Surrogate-model predictions

* cubic LaSn$_{3}$(111)/orthorhombic PtGe$_{2}$(010): surrogate r²SCAN+rVV10 work of separation W$_{sep}$ 1.68 J m-2
* cubic Ba$_{3}$SnO(111)/rhombohedral Sb$_{2}$Te$_{3}$(0001): surrogate r²SCAN+rVV10 (remark: this method failed a lab check: work of separation) work of separation W$_{sep}$ 1.16 J m-2
* I4/mmm Gd2BiO2(001) on P-3m1 Ag2F(10-10): surrogate r²SCAN+rVV10 work of separation W$_{sep}$ 3.24 J m-2
* D03 LaMg$_{3}$(111)/orthorhombic Cu$_{3}$Sn(100): surrogate r²SCAN+rVV10 work of separation W$_{sep}$ 2.14 J m-2
* body-centered tetragonal In(001)/rhombohedral InF$_{3}$(01$\bar{1}$2): surrogate r²SCAN+rVV10 (remark: this method failed a lab check: work of separation) work of separation W$_{sep}$ 0.85 J m-2
* P4/mbm YB4(100) on I41/a BaMoO4(112): surrogate r²SCAN+rVV10 (remark: this method failed a lab check: work of separation) work of separation W$_{sep}$ 1.21 J m-2
* P63/mmc Mg(0001) on P21/c Ca3WO6(010): surrogate r²SCAN+rVV10 (remark: this method failed a lab check: work of separation) work of separation W$_{sep}$ 1.27 J m-2
* Pm-3n W(110) on I41/amd Mo2N(001): surrogate r²SCAN+rVV10 work of separation W$_{sep}$ 4.24 J m-2
* orthorhombic Y$_{3}$Ge$_{4}$(001)/tetragonal NbAs(103): surrogate r²SCAN+rVV10 work of separation W$_{sep}$ 1.74 J m-2
* TiSi$_{2}$(111) (Fddd)/TaN(10$\bar{1}$0) (P$\bar{6}$2m): surrogate r²SCAN+rVV10 work of separation W$_{sep}$ 3.11 J m-2
* bcc Mo(110)/monoclinic Ta$_{2}$O$_{5}$(110): surrogate r²SCAN+rVV10 (remark: this method failed a lab check: work of separation) work of separation W$_{sep}$ 1.65 J m-2
* CsCl-type TmTl(111)/orthorhombic Ti$_{6}$Ge$_{5}$(110): surrogate r²SCAN+rVV10 work of separation W$_{sep}$ 2.56 J m-2
* orthorhombic W$_{2}$C(010)/orthorhombic RuAs$_{2}$(001): surrogate r²SCAN+rVV10 (remark: this method failed a lab check: work of separation) work of separation W$_{sep}$ 3.55 J m-2
* TiN(001) coating on B-terminated aluminium diboride-type TiB$_{2}$(0001): surrogate r²SCAN+rVV10 (remark: this method has passed no lab check, and failed one on pairs that react) work of separation W$_{sep}$ 2.77 J m-2
* A15 Nb$_{3}$Te(110)/orthorhombic BaPd(010): surrogate r²SCAN+rVV10 work of separation W$_{sep}$ 1.87 J m-2
* P-6m2 WC(10-11) on P213 CoSi(111): surrogate r²SCAN+rVV10 work of separation W$_{sep}$ 4.41 J m-2
* Rh(001) coating on wolframite-type MgWO$_{4}$($\bar{1}$11): surrogate r²SCAN+rVV10 (remark: this method failed a lab check: a work of adhesion's change between two substrates) work of separation W$_{sep}$ 1.26 J m-2
* hexagonal Ti(0001)/trigonal V$_{6}$C$_{5}$(0001): surrogate r²SCAN+rVV10 work of separation W$_{sep}$ 6.47 J m-2
* orthorhombic Zn$_{2}$SnO$_{4}$(001) [spinel (100)]/tetragonal AgAlSe$_{2}$(101): surrogate r²SCAN+rVV10 work of separation W$_{sep}$ 0.99 J m-2
* NaTl-type LiGa(100)/hexagonal BaAgP(10$\bar{1}$0): surrogate r²SCAN+rVV10 (remark: this method failed a lab check: work of separation) work of separation W$_{sep}$ 1.17 J m-2
* CsCl-type SmRh(110)/tetragonal Ca$_{4}$Sb$_{2}$O(001): surrogate r²SCAN+rVV10 (remark: this method failed a lab check: work of separation) work of separation W$_{sep}$ 1.07 J m-2
* cubic TaN(100)/trirutile MgTa$_{2}$O$_{6}$(100): surrogate r²SCAN+rVV10 (remark: this method failed a lab check: work of separation) work of separation W$_{sep}$ 2.09 J m-2
* P63/m Ti3Se4(10-10) on P-3m1 Ta2C(01-11): surrogate r²SCAN+rVV10 work of separation W$_{sep}$ 1.93 J m-2
* cubic HfN(100)/trigonal HfS$_{2}$(0001): surrogate r²SCAN+rVV10 (remark: this method failed a lab check: work of separation) work of separation W$_{sep}$ 1.65 J m-2